Machine-learning estimates, not calculations

Compound & Method & Remark & Work of separation (WoS) [J m-2] \\
\hline
LaRh₂(111) on top of GaPO₄(101̄0) & ML-estimated r2SCAN+rVV10 & this method failed a lab check: work of separation & 1.64 \\
AlInAs₂(001) [zincblende (100)] on top of CaNb₂O₄(100) & ML-estimated r2SCAN+rVV10 & - & 1.19 \\